Estimated by a model fitted to DFT

Formula	Symmetry	System	Theory	Migration barrier [eV]
ZnSe	F-43m	La migration by the interstitial mechanism, zinc-blende, charge +3	surrogate HSE06	1.31